Learned estimates of DFT results.

Task: estimate the ML-HSE06 + spin-orbit coupling result for CdS0.75Se0.25/In0.5Al0.5Sb on GaSb(001) (remark: this method failed a lab check).
Answer: conduction band step from CdS0.75Se0.25 to In0.5Al0.5Sb 1.01 eV

Task: estimate the ML-HSE06 + spin-orbit coupling result for the interface of InGaAs (In content 12.5%) with In0.625Al0.25Ga0.125As on In0.0625Al0.9375As(001) (remark: this method failed a lab check).
Answer: conduction band step from In0.125Ga0.875As to In0.625Al0.25Ga0.125As -0.04 eV

Q: What does ML-HSE06 + spin-orbit coupling give for the interface of AlAsP (P content 68.75%) with InPSb (Sb content 25%) on GaSb(110) (remark: this method failed a lab check)?
A: The conduction band step from AlAs0.3125P0.6875 to InP0.75Sb0.25 is -0.11 eV.

Task: estimate the ML-HSE06 + spin-orbit coupling result for the interface of Al0.25Ga0.75As0.5625Sb0.4375 with In0.875Al0.125As0.3125P0.6875 on In0.6875Ga0.3125As(001) (remark: this method failed a lab check).
Answer: conduction band step from Al0.25Ga0.75As0.5625Sb0.4375 to In0.875Al0.125As0.3125P0.6875 -0.28 eV